# ML estimates (not calculations)

Within ML-r²SCAN, K₅I₆Br₄ (C2/c) is found to have a band gap E_g neglecting spin-orbit coupling (r2SCAN) of 1.29 eV. Within ML-r²SCAN, GaCo2Rh2B4 (P42mc) is found to have a best-axis ρλ of 19.9 ×10⁻¹⁶ Ω m². Within ML-r2SCAN+U, GdVO₃ (Imma) is found to have a logarithmic volume derivative of the magnetic moment of 0.12. Within ML-r2SCAN+rVV10, Mg₂Zn₁₆As₆Se₉ (F222) is found to have a volume of 21.8 Å^3/atom. Ca3Pt12Bi (P4/mmm) was studied in ML-r²SCAN, where its lowest plasmon frequency equals 13.3 eV. Ca₃LaIn₈Ag₂₀ (Immm) was studied in ML-r²SCAN, where its volume-specific absorption cross-section σ_abs/V of a small sphere in H₂O (400–700 nm) equals 23.5 μm²/μm³. Sr4V12GaSn3Mo4 (P-42m) was studied in ML-r²SCAN, where its Fermi-surface rms average of v_F equals 2.04 ×10⁵ m/s. Sr₃InRuO₆ (R3̄c) was studied in ML-HSE, where its n_max − n_min equals 0.211. Within ML-r²SCAN, PtGeO4 (Fdd2) is found to have a longitudinal wave speed c_L of 6.56 km/s. Within ML-r²SCAN, Sr₂CdV₄Sn₃ (P4̄m2) is found to have an imaginary relative permittivity (2nk) at 633 nm of 17.0. Within ML-r²SCAN, ScFe₄ZnGa₂ (P4/mmm) is found to have an interband contribution to ε_2 at 3 eV of 12.6. Within ML-r2SCAN+rVV10 shifted to the HSE06 gap, HgIn₂NpCl₆ (R3) is found to have a threshold energy for direct absorption of 1 per micrometer of 2.21 eV. Within ML-r²SCAN, BaSr₃Ge₂ (Pmc2₁) is found to have a Poisson ratio (ν) of 0.257. Y₁₁GaB₂Ru₁₁Rh₃ (R3) was studied in ML-r²SCAN, where its product of resistivity and mean free path equals 23.7 ×10⁻¹⁶ Ω m². Ti₂In₅ on an AlGaN₂(0001) substrate was studied in ML-r2SCAN with HSE06 band edges (remark: this method failed a lab check), where its hole injection barrier equals 2.83 eV. Within ML-r²SCAN, Mn₂Co₂Ni₂InAl (P4̄m2) is found to have a single-crystal elastic constant C66 of 56.2 GPa. Within ML-r2SCAN+rVV10, SrCaGaBi₂ (Cmc2₁) is found to have a single-crystal elastic constant C66 of 23.4 GPa. Na₂HfGeTe₄ (P2/m) was studied in ML-r2SCAN+rVV10, where its interband contribution to ε_2 at 5 eV equals 9.3. Within ML-r²SCAN, BaNd₂ZnO₅ (P2₁/c) is found to have a hole polaron coupling constant (Froehlich alpha) of 3.7. Within ML-r2SCAN+rVV10 with HSE06 band edges, cubic CdSe(110) deposited on monoclinic Nb₂O₅(100) is found to have a conduction-band offset (CdSe minus Nb₂O₅) of -0.16 eV. Within ML-r²SCAN, HfAl₄N₆ (Cmcm) is found to have a mean acoustic wave velocity of 5.20 km/s. Within ML-r2SCAN+rVV10 with HSE06 band edges, Co at the Mg position (Co_Mg) in MgCd₄S₅ (I4̄) (in the growth limit that most favours this defect) (remark: further charges may be stable) is found to have a ΔE_f(q = -1) with the Fermi energy at the VBM of 3.04 eV. Within ML-r²SCAN, Y₂NiMn₃Al₄ (P4̄m2) is found to have an interband contribution to ε_2 at 0.75 eV of 44.4. F at the Se position (F_Se) in AgAlSSe (I2₁2₁2₁) (in the growth limit that most favours this defect) was studied in ML-r2SCAN+rVV10 with HSE06 band edges (remark: further charges may be stable), where its ΔE_f(q = -1) with the Fermi energy at the VBM equals 4.09 eV.